orthorhombic CoCu2GeSe4 (Pmn2_1, no. 31); ML-r²SCAN (remark: without LO-TO splitting); ω_max(Γ) 269 cm-1
Li2TaO3 (C2/m); ML-r²SCAN (remark: without LO-TO splitting); ω_max(Γ) 700 cm-1